Values estimated by a neural network for materials that may not exist (not calculations):

ML-HSE06 + spin-orbit coupling run on In0.25Al0.25Ga0.5As/AlAs1−xSbx (x = 0.6875) interface, coherently strained to (110)-oriented In0.3125Ga0.6875P (remark: this method failed a lab check) finished: hole barrier from the first layer into the second = -0.50 eV
ML-r2SCAN+rVV10 run on monoclinic YSc3Se6 in P2_1/m, no. 11 finished: mean lattice thermal conductivity with one isotope of each element at 300 K by the Boltzmann equation in r2SCAN = 2.43 W/(m K)
ML-r2SCAN meta-GGA run on amorphous Co89W11 (remark: a learned potential made the glass; the modulus is about 15% above a fully relaxed glass's) finished: Young's modulus = 173 GPa
ML-r2SCAN meta-GGA run on BaPd2Ge2 in Cmcm, (151) surface finished: work function = 3.53 eV
ML-r2SCAN+rVV10 run on orthorhombic K4N21I in Cmcm, no. 63 finished: mean electron effective mass = 3.3 electron masses
ML-r2SCAN with HSE06 band edges run on cubic ScPdSb in F-43m, no. 216, Nb-for-Sb substitution (remark: further charges may be stable) finished: transition level above valence band (+1/0) = 0.01 eV
ML-r2SCAN+rVV10 with HSE06 band edges run on tetragonal AgLaOS(001)/indium monoselenide (0001) [P6_3/mmc] interface finished: valence offset (film less substrate) = 0.96 eV
ML-r2SCAN meta-GGA run on orthorhombic Sc3GaO6 in Cmc2_1, no. 36 finished: electronic permittivity = 4.36
ML-r2SCAN meta-GGA run on AlZr3F15 in R-3c, at 300 K finished: isotopically pure lattice thermal conductivity = 3.3 W/(m K)
ML-r2SCAN+rVV10 run on ε-GaSe(0001) deposited on tetragonal barium ditelluride (112) (remark: this method failed a lab check) finished: work of separation = 0.27 J/m²
ML-r2SCAN+rVV10 with HSE06 band edges run on 1L germanium monosulfide/iridium(111) interface (remark: this method failed a lab check) finished: electron barrier = 1.02 eV
ML-r2SCAN meta-GGA run on cubic SrCuSn in F-43m, no. 216 finished: resistivity at 300 K = 31.9 μΩ cm